Surrogate-model predictions for materials that may not exist

## FeLaMo12Pd6Si6 (space group Cmcm)
ML-DFT-r2SCAN results
cohesive energy: 5.36 eV/atom

## Sc5Pt4Si6 (space group P3)
ML-DFT-r2SCAN results
reflectance (dip in reflectance): 45.4 %

## GeSTe (space group P1)
ML-r²SCAN + SOC results
r2SCAN gap with the coupling: 0.70 eV

## Au3P2Zr (space group P-3m1)
ML-DFT-r2SCAN results
resistivity times mean free path: 22.0 ×10⁻¹⁶ Ω m²

## Ni6Pt5Rh (space group Immm)
ML-DFT-r2SCAN results
mean sound speed: 2.83 km/s

## BaN4ZnZr2 (space group Cmcm)
ML-DFT-r2SCAN results
predicted gap slope with log volume: 2.14 eV

## Ni(001) on YAlO3(010) (orthorhombic perovskite structure)
ML-r²SCAN+rVV10 results
spacing: 1.60 Å

## F11InZr2 (space group Ibam)
ML-DFT-r2SCAN results
gap slope with pressure: 59 meV/GPa

## C2HfO5 (space group P1)
ML-DFT-r2SCAN results
universal anisotropy index: 4.8

## O7W5 (space group Pmm2)
ML-DFT-r2SCAN results
states at Fermi level: 0.173 per eV per atom

## BiCoSnY4 (space group Cmcm)
ML-DFT-r2SCAN results
daylight through a 10 nm film: 30.9 %

## BaMo2O8Y (space group I-4)
ML-r²SCAN+U and HSE06 results
largest longitudinal d: 6.5 pC/N

## AsIrSe3 (space group Pnma)
ML-DFT-r2SCAN results
predicted band gap with spin-orbit coupling: 0.47 eV

## O6RaSb2 (space group P-31m)
ML-DD-r²SCANH with spin-orbit coupling results
excess of the least direct gap over the band gap by DD-r2SCANH: 0.223 eV

## P6S11 (space group P-1)
ML-r²SCAN+U shifted to the HSE06 gap results
efficiency of an ideal solar cell 0.5 μm thick by direct absorption: 2.8 %

## NdPtSb (space group F-43m)
ML-DD-r²SCANH results
remark: 4f levels left out
excess of the least direct gap over the band gap by DD-r2SCANH: 0.007 eV